# Machine-learning estimates for real and hypothetical materials

[ML-DFT (r2SCAN)] SrLaPdPt [Amm2]: elastic stiffness constant C13 = 48 GPa
[ML-r2SCAN+rVV10] orthorhombic CaBr2(110) covered by orthorhombic PtSi(100): interface dipole = -0.2 eV
[ML-r2SCAN+rVV10] FeH8C2I4N6 [F222]: shear wave velocity = 1.5 km/s
[ML-r2SCAN+rVV10] SnSe [Pnma]: estimated ∂E_g/∂(ln V) = 2.9 eV
[ML-r2SCAN+SOC] C8H8Br2N2OMoTe [P-1]: valence-band spin-splitting energy = 0.0 meV
[ML-DFT (r2SCAN)] Y6AgAl2 [P1]: lowest volume plasmon energy E_p = 12 eV
[ML-r2SCAN+rVV10] C20H12N2O2 [P-1], at 300 K: phonon thermal conductivity parallel to c = 2.9 W/(m K)
[ML-DFT (r2SCAN)] Cu0.46Hf0.4P0.14 amorphous alloy (remark: a learned potential made the glass): mean coordination = 12
[ML-DFT (r2SCAN)] Sc6ZnSi2O14 [P3]: phonon contribution to the Helmholtz free energy (T = 100 K) = 76 meV per atom
[ML-DFT (r2SCAN)] ZnGa3Cu [P-1]: ħω_p,min = 6.7 eV
[ML-DFT (r2SCAN)] CrV4S8 [F-43m]: electronic density of states at the Fermi level N(E_F) = 0.40 per eV per atom
[ML-DFT (r2SCAN)] MgFe2Pt3 [P4/mmm]: highest spin moment in any atom-centred sphere = 3.3 Bohr magnetons
[ML-DFT (r2SCAN)] SrTlC2O6 [Cc]: max. e31,f (clamped film) = 0.4 C/m2
[ML-r2SCAN+rVV10 shifted to the HSE06 gap] C15H19MnN3O2 [P-1]: n(589 nm) = 1.7
[ML-DFT (r2SCAN)] Ga2Cu3AgGe4 [Cmce]: plasmonic figure of merit −ε′/ε″ at 633 nm = 0.8
[ML-DFT (r2SCAN)] BaSr2Sn3O9 [P-1], at 300 K: frequency at 50% cumulative lattice thermal conductivity = 54 cm-1
[ML-r2SCAN+rVV10] Cd4Se3S [I-42m]: highest Γ-point LO phonon wavenumber = 278 cm-1
[ML-r2SCAN and HSE06] RbCr5Se8 [C2/m]: n = 3.1
[ML-DFT (r2SCAN)] LiCeOSe [P4/nmm]: A^U = 0.7
[ML-r2SCAN shifted to the HSE06 gap] Gd(SeH)Se [P21/m]: ideal solar cell efficiency for a 0.5 μm thick absorber with direct absorption only = 6 %
[ML-DFT (r2SCAN)] Ni5Zn [Pmmn]: total magnetic moment per atom = 0.46 μB per atom
[ML-DFT (r2SCAN)] Y6V3Mo2Ru9 [Fmmm]: spin-orbit-corrected formation energy per atom = -0.3 eV/atom
[ML-DFT (r2SCAN)] (21-34) DyZnPO surface [R-3m] (remark: 4f levels left out): estimated E_g,surf = 1.3 eV
[ML-r2SCAN+rVV10 and r2SCAN] Na3NbTe2Se2 [Cmm2]: average LO phonon energy = 21 meV